Approximate values from a learned model for materials that may not exist (not calculations)

ML-r2SCAN and r2SCAN+rVV10 gives XeF2 [I4/mmm] a static permittivity of 6.47. ML-DFT (r2SCAN) gives melilite-type Sr2MgGe2O7 a static permittivity of 8.9. ML-r2SCAN and r2SCAN+rVV10 gives Ca2OI2 [Ibam] a static permittivity of 9.3. ML-r2SCAN and r2SCAN+rVV10 gives Sr2Sc2Se5 [Cmc21] a static permittivity of 16.6. ML-DFT (r2SCAN) predicts that CsGe2N3 [Cmc21] has a static permittivity of 11.7. ML-r2SCAN and r2SCAN+rVV10 predicts that Gd2SiBr2 [#164] has a static permittivity of 23.5. ML-r2SCAN+U and HSE06 predicts that SrMnCo4RhO10 [#9] has a static permittivity of 13.5. ML-DFT (r2SCAN) gives Sr2CuMo2W2O14 [#5] a static permittivity of 17.5. ML-r2SCAN+U and HSE06 gives CaMn4O6 [#4] a static permittivity of 16.5. ML-r2SCAN and r2SCAN+rVV10 predicts that BaSr2S3 [#164] has a static permittivity of 11.1. ML-DFT (r2SCAN) gives Na6TlCuBiO7 [#2] a static permittivity of 13.4. ML-r2SCAN and r2SCAN+rVV10 predicts that MgBeTl3In3Se8 [#1] has a static permittivity of 20.8. ML-r2SCAN and r2SCAN+rVV10 gives GaAlSeS [P3m1] a static permittivity of 8.0. ML-r2SCAN and r2SCAN+rVV10 predicts that Ca5PIBr5Cl [#11] has a static permittivity of 7.6. ML-DFT (r2SCAN) gives GeAsP2Pt2 [#2] a static permittivity of 25.3. ML-r2SCAN and r2SCAN+rVV10 gives Ba4AsI5 [C2/m] a static permittivity of 8.6. ML-DFT (r2SCAN) gives calcium magnesium nitride [#164] a static permittivity of 15.3. ML-DFT (r2SCAN) gives WCrO6 [#2] a static permittivity of 34.1. ML-r2SCAN and r2SCAN+rVV10 gives Sr2ScInTe5 [#1] a static permittivity of 17.4. ML-r2SCAN and r2SCAN+rVV10 gives BiSbF8 [P21/m] a static permittivity of 10.2. ML-DFT (r2SCAN) predicts that Zn2SnSiN4 [Pmn21] has a static permittivity of 10.5. ML-r2SCAN+U and HSE06 gives Ag3CrF6 [P21] a static permittivity of 7.7. ML-r2SCAN and r2SCAN+rVV10 predicts that Mg2HgCaSe4 [I-42m] has a static permittivity of 9.0. ML-r2SCAN and r2SCAN+rVV10 predicts that In6Te4Pb3S8 [#166] has a static permittivity of 39.3.